At room temperature, Fd-3m Zn0.34Mg0.66Ga2O4 has an ML-estimated linear thermal expansion coefficient of 7.0 10⁻⁶/K.
At room temperature, Hf3PbO8 has an ML-estimated linear thermal expansion coefficient of -1.5 10⁻⁶/K.
At room temperature, R-3c Sc0.96Yb0.04BO3 has an ML-estimated linear thermal expansion coefficient of 12.6 10⁻⁶/K.
At room temperature, K6Nb2As2C2O17 has an ML-estimated linear thermal expansion coefficient of 23.4 10⁻⁶/K.
At room temperature, Ag2EuO3 has an ML-estimated linear thermal expansion coefficient of 17.3 10⁻⁶/K.